Values estimated by a neural network for materials that may not exist.

Compound, Symmetry, Theory, K/G
SrPd3Ga2, "P6/mmm, no. 191", ML-r2SCAN, 2.00
Mg5IrRh6, Immm, ML-r2SCAN, 2.04
Mg4N2S, "Cmcm, no. 63", ML-r2SCAN, 1.65
C28H32ZnN2O4P2S4, "P-1, no. 2", ML-r²SCAN+rVV10, 2.31
Sr2Pd3Ge6, "P-62m, no. 189", ML-r2SCAN, 2.62
Pd5LiS2, "I4/mmm, no. 139", ML-r²SCAN+rVV10, 2.89
AuCoS2, "R-3m, no. 166", ML-r2SCAN, 2.53
BaLa9Zn12Si2Rh2, "P4mm, no. 99", ML-r2SCAN, 2.29
V5W2Nb5, "C2/m, no. 12", ML-r2SCAN, 4.23
La3Mg2Ag, "P4/mmm, no. 123", ML-r2SCAN, 2.08
TiTa2W2Mo4, "C2/m, no. 12", ML-r2SCAN, 2.46
Pa2Al, "I4/mcm, no. 140", ML-r2SCAN, 2.54